{"formula": "Pb2NO2(SeO3)2Cl", "sg": "P21", "case": "chlorine antisite on the oxygen site (Cl(O))", "xc": "ML-DD-RSH-CAM", "remark": "further charges may be stable", "(0/-1) defect level above the top of the valence band [eV]": 3.28}
{"formula": "(001) SmAu2Si2 surface", "sg": "I4/mmm", "xc": "ML-RPBE", "RPBE-calculated oxygen adsorption energy ΔE_O* [eV]": -0.61}
{"formula": "Rb3LiBrCl3", "sg": "P-1", "xc": "ML-HSE06", "estimated E_gap [eV]": 5.85}
{"formula": "Li2CrO4", "sg": "R-3", "xc": "ML-r2SCAN+U", "E_f [eV per atom]": -2.07}
{"formula": "non-crystalline Nb14.2Sn10.3In7.7O67.7", "xc": "ML-r2SCAN+rVV10", "remark": "a learned potential made the glass", "Young's modulus E [GPa]": 99}
{"formula": "(100) RuNb15N16 surface", "sg": "Fmm2", "xc": "ML-r²SCAN", "E_surf [J/m²]": 2.17}
{"formula": "MgCdSe2", "sg": "R3m", "case": "cadmium-site palladium (Pd(Cd))", "xc": "ML-r2SCAN+rVV10 with HSE06 band edges", "remark": "further charges may be stable", "(0/-1) defect level above the top of the valence band [eV]": 1.67}
{"formula": "non-crystalline Ta24.9Nb3.7O71.4", "xc": "ML-r2SCAN+rVV10", "remark": "a learned potential made the glass", "density (d) [g cm⁻³]": 7.01}
{"formula": "Zn3In2S6", "sg": "C2", "xc": "ML-HSE06", "estimated E_gap [eV]": 2.56}
{"formula": "film of Ce(111) on YF3(111)", "xc": "ML-r2SCAN+rVV10", "remark": "this method failed a lab check", "ideal work of separation (W_sep) [J/m²]": 0.99}
{"formula": "SrGeO3/Sr0.5Pb0.5Hf0.5Ti0.5O3, (001) orientation, at the in-plane lattice constant of NdGaO3", "xc": "an ML model of a dielectric-dependent hybrid+SOC", "remark": "this method failed a lab check", "CBO (Sr0.5Pb0.5Hf0.5Ti0.5O3 relative to SrGeO3) [eV]": 1.97}
{"formula": "InGeSe", "sg": "R-3m", "case": "selenium-site nitrogen (N(Se))", "xc": "ML-HSE06", "remark": "further charges may be stable", "(0/-1) defect level above the top of the valence band [eV]": 0.05}